Neural-network predictions (not simulated directly)

According to ML-r²SCAN, InSc2Zr(212) (#123) has a work function φ of 3.54 eV. At the ML-r2SCAN with HSE06's shift level, a-ZrO2–La2O3–Sc2O3 (63.9 mol% ZrO2, 19 mol% La2O3, 17 mol% Sc2O3) (remark: a learned potential made the glass; this method failed a lab check) shows a predicted Tauc optical gap of 5.23 eV. According to ML-r2SCAN+rVV10, CdCl4Cu (#14) has an electron effective mass m* of 17.7 m₀. According to ML-r2SCAN+rVV10, NaAlGeSe4 (I-4) has a bulk modulus K of 24.9 GPa. According to ML-r2SCAN+rVV10, Pr2O2Te(101) [I4/mmm] grown on TiSi2(010) [Fddd] (remark: this method failed a lab check) has an ideal work of separation of 0.96 J/m². At the ML-r²SCAN level, AlRu3Si2 (#123) shows a predicted band gap of 0.00 eV. According to ML-r²SCAN, Al2Mg3O12Pd3 (#230) (at 300 K) has a κ_L (isotopically pure) of 2.94 W/(m K). According to ML-r2SCAN+rVV10, C2Hf3Tl2Zr3 (#164) has a predicted band gap of 0.00 eV.